Estimates, from a fitted model

# ML-estimated Debye temperature [K]; ML-estimated volume per atom [Å³]; ML-estimated bulk modulus [GPa]; ML-estimated thermal conductivity κ [W m⁻¹ K⁻¹]
Ba0.9Ce0.1Ru3B2: 325 14.6 170 11.6
YSmSn2: 244 27 64 16.7
Cu2Ge2V: 348 14.0 130 5.6
Ir0.9Sb0.0756Bi0.7644Se: 255 21 130 3.57
Ti2.06Sn0.94Pd2: 290 16.6 150 7.7
Y3Co8Si1.2Sn2.8: 385 15.8 130 7.6
CeTi2Si2O: 422 16.4 110 3.03
SrCuN2: 374 14.8 80 4.16
AgO8Re3Rh: 393 11.1 220 4.93
Lu0.13Sc0.87MnSi: 455 16.3 110 4.25
Hf3Ni4Sb4: 321 19.4 120 4.89
NdCuAg3: 206 19.1 80 28.9
V3Sb4Pd4 (I-42m): 236 19.1 110 3.28
TiNiB0.05Si0.95: 595 13.1 180 7.3
Ni0.7Co0.3: 465 10.9 190 138
Al8BPt4: 345 14.9 170 22.7
Sb3Er10Au: 204 27 65 1.95
Co0.99Mn0.01 (P63/mmc): 454 11.1 190 127
CuIr2Te3.8S0.2: 159 23 80 3.04
EuCdSi: 240 25 50 2.20
TbSi2Co3: 527 13.8 170 22.1
Cd2Sn: 176 26 46 37.8
Cu3Bi2S2: 151 21 50 3.58
Cs3NaCdSbAs: 123 43 14 0.53
Ce5CoPb3: 156 29 47 0.85
MgAu1.75Co0.25Sb: 173 19.5 90 15.0
PbSeO: 173 21 55 1.17
ordered Al0.5In0.5Ni: 344 13.6 140 67
CaPd2Al2: 294 18.6 100 47.6
Ni0.8Rh0.2 (P63/mmc): 421 11.6 200 64
CoBiAu: 169 18.7 90 7.6
Ba3AlSb3 (Pnma): 183 38 31 0.82